Predictions of a model fitted to DFT for possibly hypothetical materials (not simulated directly).

| compound | space group | method | ΔE_f [eV atom⁻¹] |
|---|---|---|---|
| yttrium zinc sulfide (Y₂ZnS₄) | Pnma, no. 62 | ML-DFT-r2SCAN | -1.99 |